crystal  symmetry  method  plasmonic quality −ε1/ε2 at 633 nm
Ag5Se7  C2/m, #12  ML-r2SCAN meta-GGA  0.17
Hf2Te2Se  R-3m, #166  ML-r2SCAN+rVV10  0.00